ML-r²SCAN gives a neutral palladium vacancy in PdTe₃ (P2/m, No. 10) (Pd-rich) a formation energy E_f of 1.4 eV.

ML-r²SCAN gives a neutral nickel vacancy in Ba₃NiNb₂O₉ (barium nickel niobate) (P-43m, No. 215) (Ni-rich) a formation energy E_f of 4.5 eV.